Surrogate-model predictions

Compound	Method	Remark	Work of separation [J m-2]
I4/mcm V5Si3(100) on Fm-3m TiN(100)	ML-predicted r2SCAN+rVV10	-	2.73
Tl(10-11) (P63/mmc)/ZrB2(10-11) (P6/mmm)	ML-predicted r2SCAN+rVV10	-	1.54
Zr3Te(110) (I-4)/LaOF(100) (P4/nmm)	ML-predicted r2SCAN+rVV10	this method failed a lab check: work of separation	1.59
NbSe3(001) (P21/m)/InP(110) (F-43m)	ML-predicted r2SCAN+rVV10	this method failed a lab check: work of separation	0.53
V2AlC(0001) (P63/mmc)/Ba3SiO5(110) (I4/mcm)	ML-predicted r2SCAN+rVV10	this method failed a lab check: work of separation	1.92
Pd(111)/ZnF2(100) (rutile structure)	ML-predicted r2SCAN+rVV10	this method has passed no lab check, and failed one on pairs that react	0.57
Pm-3m Ti3InN(100) on Pnnm FeAs2(101)	ML-predicted r2SCAN+rVV10	this method failed a lab check: work of separation	3.28
P63/mmc Tc(10-10) on R-3m RbNdSe2(0001)	ML-predicted r2SCAN+rVV10	this method failed a lab check: work of separation	0.5
P63/mmc MoTe2(0001) on Pmn21 Cu2ZnSiS4(010)	ML-predicted r2SCAN+rVV10	-	0.37
P4/mmm CuAu(110) on I222 Ag2BaSnS4(100)	ML-predicted r2SCAN+rVV10	this method failed a lab check: work of separation	1.15
Th(100) (Fm-3m)/BaTiO3(100) (Amm2)	ML-predicted r2SCAN+rVV10	this method failed a lab check: work of separation	2.21
Cu(110) (Fm-3m)/YI3(0001) (R-3)	ML-predicted r2SCAN+rVV10	this method failed a lab check: work of separation	0.42
ScS(100) (Fm-3m)/BiS2(110) (C2/m)	ML-predicted r2SCAN+rVV10	this method failed a lab check: work of separation	1.02
ZrO2(110) (Fm-3m)/AlN(11-20) (P63mc)	ML-predicted r2SCAN+rVV10	-	2.1
Rh2P(100) (Fm-3m)/NiB(010) (Cmcm)	ML-predicted r2SCAN+rVV10	-	3.87
Ta4N5(100) (I4/m)/Tc(10-10) (P63/mmc)	ML-predicted r2SCAN+rVV10	-	3.52
NbGe2(10-11) (P6222)/YbPd(110) (Pm-3m)	ML-predicted r2SCAN+rVV10	-	2.61
C2/m Ni3Sn4(001) on P4/mmm BaNb7O9(001)	ML-predicted r2SCAN+rVV10	-	1.02
Au(100) (Fm-3m)/AlSb(100) (F-43m)	ML-predicted r2SCAN+rVV10	this method failed a lab check: work of separation	1.85
TiAl3(001) (I4/mmm)/BaMg2P2(10-11) (P-3m1)	ML-predicted r2SCAN+rVV10	this method failed a lab check: work of separation	1.12
P4/mmm TaRu(110) on P21212 Pd7Se4(010)	ML-predicted r2SCAN+rVV10	-	3.45
C2/m CuAl(001) on Im-3m Ir3Ge7(100)	ML-predicted r2SCAN+rVV10	-	2.59
Pnma SrRuO3(010) on I4/mmm SrGa4(101)	ML-predicted r2SCAN+rVV10	-	2.39
HfO2(111) (Fm-3m)/GeTe(100) (Fm-3m)	ML-predicted r2SCAN+rVV10	-	0.45
Ca4As2O(103) (I4/mmm)/CdTe(110) (F-43m)	ML-predicted r2SCAN+rVV10	-	0.82
ZrAl3(001) (I4/mmm)/GaN(100) (F-43m)	ML-predicted r2SCAN+rVV10	this method failed a lab check: work of separation	4.1
Cmcm YGe(010) on P63/mmc Li3As(10-10)	ML-predicted r2SCAN+rVV10	this method failed a lab check: work of separation	0.98
La(001)/N-ended TaN(10−12) (tungsten carbide structure)	ML-predicted r2SCAN+rVV10	this method has passed no lab check, and failed one on pairs that react	3.27
Zr3Al3C5(0001) (P63/mmc)/Ni3Se2(10-11) (R32)	ML-predicted r2SCAN+rVV10	-	2.01
TiIr3(100) (Pm-3m)/YSi2(001) (I41/amd)	ML-predicted r2SCAN+rVV10	-	6.69
Pt(001)/WO3(−101) (monoclinic tungsten trioxide structure)	ML-predicted r2SCAN+rVV10	this method failed a lab check: a work of adhesion's change between two substrates	0.63
P63/mmc BN(0001) on P2/c ScNbO4(110)	ML-predicted r2SCAN+rVV10	-	0.31